Machine-learned estimates follow: all values approximate what the named method would give, and none is a calculation or measurement. Some random noise has been added.

We consider Co(0001) on corundum-type In2O3(01-12) with 2/3 ML of F between them (remark: not checked against measurements), for which the ML-r2SCAN work of separation (relaxed separated slabs minus the joined interface, per unit area, with the impurity on its preferred side) is 0.3 J/m2.
The ML-r2SCAN+rVV10 number for the relaxed work of adhesion of Ru(0001)/Y2SiO5(-111) (X2 oxyorthosilicate structure) with an amount of O equivalent to 2/3 ML between film and substrate (remark: this method failed a lab check: a work of adhesion's change between two substrates) is 0.88 J/m².
[ML-r2SCAN] The film-substrate work of separation (including relaxation, with the impurity remaining on the surface where it is more stable) for the Cu(111)/La2SiO5(100) (X1 oxyorthosilicate structure) stack with Cr at 0.39 monolayer coverage between the layers (remark: not checked against measurements) is 1.2 J/m².
With exchange and correlation described by ML-r2SCAN+rVV10, the relaxed adhesion energy (work per area to split the interface, minimized over which surface keeps the impurity) for the Bi(0001)/BaO-ended cubic perovskite-type BaTiO3(001) stack with 9.9e14 P atoms per square centimetre between the layers (remark: this method failed a lab check: a work of adhesion's change between two substrates) is 0.4 J/m2.
[ML-r2SCAN+rVV10] The work of separation after relaxation for MnP-type NiSi(111) covered first with 1/4 ML of O and then with NiAl(110) (remark: this method has passed no lab check, and failed one on pairs that react) is about 2.3 J/m².
